Rough figures, taken from calculations and perturbed at random

Compound & System & Theory & Remark & Result \\
\hline
h-boron nitride & Si_B-C_N pair & approximate HSE06 & C_N–Si_B(-2) may not be converged & (0/-2) CTL above the VBM 4.29 eV \\
sinoite (disilicon dinitride oxide) & Vac_O-F_O pair & approximate HSE06 & - & (+1/-1) CTL above the VBM 3.69 eV \\